Surrogate-model predictions

A complex of Sr at a Ga site and a Cu interstitial in zinc-blende GaAs was studied in surrogate HSE06, where its fixed-charge binding energy for Sr_Ga(-1) + Cu_i(+1) → Sr_Ga–Cu_i(0) equals 0.58 eV.
The +2 state of Zr atom at an interstitial site in SnO2 (rutile) was studied in ML-predicted r2SCAN, where its activation energy for migration equals 1.62 eV.
Within estimated HSE06, the nearest-neighbour configuration of one Ga atom in place of a host Ge atom and substitutional Br on the O site in rutile GeO2 is found to have a binding energy (attraction positive) for Br_O(+2) + Ga_Ge(0) → Br_O–Ga_Ge(+2) of 1.05 eV.
Within ML-r2SCAN, the +2 state of Ge on interstitial sites in Y2O3 in Ia-3 (bixbyite) is found to have an energy barrier for diffusion (excluding formation) of 1.42 eV.
Within ML-predicted r2SCAN, interstitial B diffusion in Ga2O3 in C2/m (β-phase, charge -1) is found to have a migration barrier of 1.62 eV.
Within surrogate HSE06, the B_Si-Pd_Si pair in 4H-SiC in P63mc (remark: shallow levels aren't counted) is found to have a +1/0 ionization level above the VBM of 0.2 eV.
Within ML-HSE06, La on In's site next to W on In's site in zinc-blende InP is found to have a binding energy when E_F lies at the conduction band's bottom of 0.17 eV.
The P_W substitutional defect next to the Ba_W substitutional defect in 2H-WS2 in P63/mmc was studied in estimated HSE06, where its association energy for Ba_W(-1) + P_W(-1) → Ba_W–P_W(-2) equals 0.63 eV.
Within ML-predicted HSE06, a nearest-neighbor pair of chlorine on the oxygen site and carbon substituting for oxygen in sinoite (Si2N2O) (remark: shallow levels aren't counted) is found to have a location of ε(-1/-3) above the valence band edge of 5.69 eV.
A complex of W at a Ti site and an extra, interstitial Ti atom in rutile TiO2 was studied in ML-estimated HSE06, where its neutral binding energy equals 0.93 eV.
Interstitial Pt atoms carrying total charge 0 in rock-salt MgO was studied in ML-HSE06, where its kinetic barrier to long-range diffusion equals 0.87 eV.
Within estimated HSE, interstitial vanadium adjacent to selenium at the nitrogen position in gallium(III) nitride (GaN) is found to have a binding energy (positive if they attract) (Se_N(+1) + vanadium_i(+1) → Se_N–vanadium_i(+2)) of -0.36 eV.
Within estimated HSE06, mobile interstitial Si in the -1 charge state in zinc-blende AlAs is found to have an activation energy for migration of 0.9 eV.
The nearest-neighbour configuration of the Y-on-Hf substitution and the Lu_Hf substitutional defect in HfO2 in Pca21 was studied in ML-HSE06 (remark: shallow levels aren't counted), where its transition level above valence band (+2/+1) equals 0.39 eV.
Within ML-predicted HSE06, the nearest-neighbour configuration of Te on the O sublattice and the Hf_In substitutional defect in crystalline InGaZnO4, with Ga and Zn ordered in rows is found to have a fixed-charge binding energy (q = +3) of -0.42 eV.
Within estimated HSE06, a Ge_B substitution paired with substitutional Ta on the B sublattice in hexagonal BN is found to have a binding energy (positive if they attract) (Fermi level at the conduction band's bottom) of 0.44 eV.